Estimated by a model fitted to DFT

Fm-3m Ir (110) deposited on Pm-3m TmTl (110); ML-predicted r²SCAN+rVV10; work of separation (WoS): 4.6 J m⁻²
Fm-3m Rh (111) deposited on Fm-3m PtIn2 (111); ML-predicted r²SCAN+rVV10; work of separation (WoS): 2.7 J m⁻²
I4/mcm Fe2B (001) deposited on C2/c LiTa3O8 (110); ML-predicted r²SCAN+rVV10 (remark: this method failed a lab check: work of separation); work of separation (WoS): 1.4 J m⁻²
P63/mmc Mg (10-10) deposited on R-3m Bi2Se3 (0001); ML-predicted r²SCAN+rVV10 (remark: this method failed a lab check: work of separation); work of separation (WoS): 1.1 J m⁻²
P4/nmm LaCuOSe (100) deposited on Pm-3m BaZrO3 (110); ML-predicted r²SCAN+rVV10; work of separation (WoS): 1 J m⁻²
I4/mmm Pt2Si (101) deposited on P63/mmc NiAs (10-11); ML-predicted r²SCAN+rVV10; work of separation (WoS): 2.4 J m⁻²
P-3m1 Ta2C (01-11) deposited on P42/mnm IrO2 (110); ML-predicted r²SCAN+rVV10; work of separation (WoS): 3.8 J m⁻²
Pm-3m LuPd (111) deposited on C2/m AlNbO4 (001); ML-predicted r²SCAN+rVV10 (remark: this method failed a lab check: work of separation); work of separation (WoS): 1.4 J m⁻²
C2/m TaAs2 (10-1) deposited on I-42m Cu2CdSiTe4 (001); ML-predicted r²SCAN+rVV10 (remark: this method failed a lab check: work of separation); work of separation (WoS): 0.6 J m⁻²
P63/mmc Zn (0001) deposited on C2/m Nb6C5 (11-1); ML-predicted r²SCAN+rVV10; work of separation (WoS): 2.7 J m⁻²
Cmcm VB (111) deposited on Fm-3m PrH2 (110); ML-predicted r²SCAN+rVV10; work of separation (WoS): 2.1 J m⁻²
R3c BiFeO3 (11-20) deposited on P-4m2 Si3Ge (112) [diamond structure (110)]; ML-predicted r²SCAN+rVV10; work of separation (WoS): 2.6 J m⁻²